Rough figures, taken from calculations and perturbed at random

{"compound": "CaF2", "space_group": "Fm-3m", "system": "Ge atom at an interstitial site, q = +2, fluorite-type", "method": "approximate r2SCAN", "remark": "r2SCAN's barrier changed by -0.34 eV from the smaller supercell to the larger, so it may not be converged in the cell's size", "migration barrier (in all three dimensions) [eV]": 2.19}